Task: estimate the ML-r²SCAN result for Ga3SnPPt3 (space group Pm-3, no. 200).
Answer: unscreened free-carrier plasma energy ħω_p 3.79 eV

Q: What does ML-r²SCAN give for Ti3IrO (space group Cmcm, no. 63)?
A: The unscreened free-carrier plasma energy ħω_p is 3.18 eV.

Q: What does ML-r2SCAN+rVV10 give for Ba2Ca2NbZnRh2 (space group P63mc)?
A: The unscreened free-carrier plasma energy ħω_p is 2.06 eV.

Task: estimate the ML-r²SCAN result for Sc4Ni3Se (space group Cmmm, no. 65).
Answer: unscreened free-carrier plasma energy ħω_p 3.54 eV